Rough figures, taken from calculations and perturbed at random

sapphire (aluminium oxide), C at the O position paired with Cl at the O position
functional: approximate HSE06 hybrid DFT
remark: C_O–Cl_O(-1) has rearranged away from the named sites
transition level ε(0/−) measured from the VBM: 4.48 eV

diamond cubic silicon, Bi at a substitutional site paired with a single vacancy
functional: approximate HSE06 hybrid DFT
remark: at or just beyond a band edge in HSE06
transition level ε(2+/+) measured from the VBM: 0.17 eV

monoclinic hafnium dioxide, Mg at the Hf position paired with Sc at the Hf position
functional: approximate HSE06 hybrid DFT
remark: the host may rearrange around Mg_Hf–Sc_Hf(+1)
transition level ε(+/0) measured from the VBM: 0.19 eV